Formula  Space group  Case  Method  Activation energy for migration [eV]
GeV3OS4  P2  O migration by the interstitial mechanism, path: the easiest  ML-r²SCAN+rVV10 on a learned potential's paths  0.82
Ba2ZrO4  Pbam  Ba migration by the vacancy mechanism, charge: 2, path: the easiest  ML-r²SCAN on a learned potential's paths  0.58